Neural-network predictions for possibly hypothetical materials (not first-principles results)

Calculations on a titanium digermanide (111)/Ti3InN(100) junction with ML-r2SCAN+rVV10 (remark: this method failed a lab check) yield a work of separation per unit area of 2.82 J/m^2.

With ML-r2SCAN+rVV10, we obtain for a Ti5Al2C3(0001)/tantalum borate (100) junction (remark: this method failed a lab check) a work of separation per unit area of 3.15 J/m^2.